Estimates, from a fitted model

The ML-estimated Debye characteristic temperature of S0.95Se0.05O3 is 300 K.